Estimated by a model fitted to DFT

## 4H-SiC, Y substitutional on C paired with the H interstitial (Y_C–H_i)
ML-predicted HSE06 results
association energy (EF = Ev + Eg/2, > 0 is attractive): 1.85 eV

## HfO2 (space group P2_1/c), interstitial Se (Se_i) diffusion, monoclinic, charge state 0
ML-estimated r2SCAN results
migration barrier: 1.8 eV

## GaN (space group P6_3mc), diffusion of N-site Cl via N vacancies, wurtzite, charge state +3
ML-r2SCAN results
migration barrier: 3.86 eV